Estimated by a model fitted to DFT

formula  functional  remark  work of separation [J/m²]
Ta2Si(112) [I4/mcm]/MgTe(10-10) [P63mc]  ML-r²SCAN+rVV10  this method failed a lab check: work of separation  1.62
Ba4As2O(001) [I4/mmm]/Bi2GeTe4(0001) [R-3m]  ML-r²SCAN+rVV10  -  0.53
Pm-3m RuAl(111) on P-31m Ta2N(11-2-1)  ML-r²SCAN+rVV10  -  4.59
NbC(100) [Fm-3m]/Cu6Sn5(110) [C2/c]  ML-r²SCAN+rVV10  -  1.59